# Properties predicted by machine learning for materials that may not exist (not simulated directly)

ML-HSE06 hybrid DFT run on Na5AgP2 (No. 166) finished: predicted direct band gap = 1.5 eV
ML-r2SCAN meta-GGA run on Ba3CaIn2Sb4IrPd7 (No. 1) finished: minimum Drude plasma frequency over polarization directions = 2.0 eV
ML-r2SCAN meta-GGA run on TiMo2Cr (No. 216) (remark: probably metallic, and in good metals electrons carry most of the heat) finished: lower limit of lattice thermal conductivity = 1.1 W/m·K
ML-r2SCAN meta-GGA run on LaAuO2 (No. 62) finished: magnetic moment per atom = 0.00 μB per atom